Crystal; Space group; Method; Shear modulus μ [GPa]
La6Hf7Mg2SiC8; Cmmm; ML-r2SCAN; 53
ReP2O7; R3; ML-r2SCAN; 39
SWO4; P2/c, monoclinic; ML-r²SCAN+U; 23
CoSn4Bi; Pmmm, orthorhombic; ML-r2SCAN; 20
Ce4SiAuSeS6; P2/c, monoclinic; ML-r2SCAN; 29
PmYSi3Po; Pmmm, orthorhombic; ML-r²SCAN+rVV10; 32
Rh2S; P43212, tetragonal; ML-r²SCAN+rVV10; 60
YWO4Br; P-1; ML-r2SCAN; 23